Machine-learning estimates, not calculations

Formula; Method; Remark; Work of separation [J/m²]
PtIn2(111) (Fm-3m) on top of Fe4N(111) (Pm-3m); ML-estimated r2SCAN+rVV10; -; 2.65
Ir2Si(001) (Pnma) on top of Ba2ZnN2(001) (I4/mmm); ML-estimated r2SCAN+rVV10; this method failed a lab check: work of separation; 2.09
Hf(0001) deposited on Sr-ended orthorhombic perovskite-type SrHfO3(010); ML-estimated r2SCAN+rVV10; this method failed a lab check: a work of adhesion's change between two substrates; 1.41
RbGeI3(100) (Pm-3m) on top of AcOCl(001) (P4/nmm); ML-estimated r2SCAN+rVV10; -; 0.28
YPd3(110) (Pm-3m) on top of Ag2SO4(011) (Fddd); ML-estimated r2SCAN+rVV10; this method failed a lab check: work of separation; 2.63
P6222 TaGe2(0001) on P42/mnm SnO2(101); ML-estimated r2SCAN+rVV10; this method failed a lab check: work of separation; 2.35
Mg2Sn(110) (Fm-3m) on top of CuInSe2(110) (I-42d); ML-estimated r2SCAN+rVV10; -; 0.86
Ti(10-10) (P6_3/mmc) on top of Ba2TiO4(001) (P2_1/c); ML-estimated r2SCAN+rVV10; this method failed a lab check: work of separation; 1.53